Machine-learning estimates, not calculations

According to estimated HSE06, the 1NN complex of one La atom in place of a host Hf atom with F on the O sublattice in HfO2 [Pca21] has a neutral complex dissociation energy of 5.33 eV.
According to surrogate HSE06, a complex of substitutional As on the N sublattice and La at a Ga site in wurtzite GaN has a defect-pair binding energy for As_N(+1) + La_Ga(+1) + h⁺ → As_N–La_Ga(+3) of 0.44 eV.
According to ML-HSE06, the nearest-neighbour pair of N occupying one Si site and Li occupying one Si site in β-Si3N4 has a binding energy (Fermi level at the valence band's top) of 1.82 eV.
According to ML-HSE06, an extra, interstitial lithium atom beside niobium at a zirconium site in monoclinic ZrO2 (remark: shallow levels aren't counted) has a transition level above valence band (+2/+1) of 3.57 eV.
According to ML-predicted HSE06, the Cd_Al-Ge_Al pair in corundum (Al2O3) (remark: shallow levels aren't counted) has a thermodynamic charge transition level (0/-2) from the valence band of 6.05 eV.
At the ML-r2SCAN level, mobile interstitial W [+2] in MoS2 (bulk 2H) shows a migration enthalpy of 1.3 eV.
According to ML-predicted HSE06, interstitially diffusing Mn [0] in bixbyite In2O3 has a migration barrier of 0.63 eV.
According to ML-estimated HSE06, a complex of Ga replacing a W atom and a C interstitial in 2H-WS2 [P63/mmc] (remark: shallow levels aren't counted) has an energy of the +1/-1 transition above the valence band top of 0.09 eV.
According to ML-predicted HSE06, substitutional Na on the Sn site with the Ga_Sn substitutional defect as its nearest neighbour in rutile SnO2 [P42/mnm] has a neutral complex dissociation energy of 1.35 eV.
According to ML-HSE06, the C_Si-Cl_O pair in sinoite (Si2N2O) has a binding energy (positive if they attract) (C_Si(0) + Cl_O(-1) → C_Si–Cl_O(-1)) of 2.3 eV.
According to surrogate r2SCAN, Sc(Ta) diffusing via V(Ta) in Ta [Im-3m] (bcc) has a migration energy of 0.84 eV.
At the ML-estimated HSE06 level, the Zn-on-W substitution directly beside the O-on-Se substitution in 2H-WSe2 [P63/mmc] shows a complex binding energy for total charge -2 of 0.33 eV.